Estimates from a network trained on simulations for real and hypothetical materials (not first-principles results):

We ran ML-HSE06 on AsAg3Al4O12 [P212121] and found that its predicted energy gap is 2.4 eV.

When BaZr(BO3)2 [R-3c] is calculated with ML-DD-r2SCANH with spin-orbit coupling, the predicted energy gap is 7.9 eV.

When Mg2Ga6CuO6 [Pmm2] is calculated with ML-HSE06, the predicted energy gap is 0.0 eV.

We ran ML-QSGW on GaAlBN3 [P21] and found that its predicted energy gap is 6.5 eV.

When Ca2ZnN2 [I4/mmm] is calculated with ML-evGW0, the predicted energy gap is 2.1 eV.

When CdRb2SnS4 [I222] is calculated with an ML model of an optimally tuned hybrid with spin-orbit coupling, the predicted energy gap is 4.2 eV.

When KRb7Te4Pd4O24 [P-31c] is calculated with ML-HSE06, the predicted energy gap is 3.5 eV.

When AlSbSeS3 [P-4] is calculated with ML-HSE06+D3, the predicted energy gap is 2.3 eV.